Surrogate-model predictions for real and hypothetical materials:

According to ML-r²SCAN+rVV10, the MnIrTe₃(112̄6) surface in R3̄ has a surface energy of 0.67 J/m2. According to an ML model of a calculation of effective masses (r²SCAN on HSE06's structure, without spin-orbit coupling), ZnB4O7 in Cmcm has a mean hole mass of 1.84 mₑ.